crystal	symmetry	method	energy of formation [eV/atom]
orthorhombic PbNa2GeO4	#31	ML-DFT (r2SCAN)	-1.76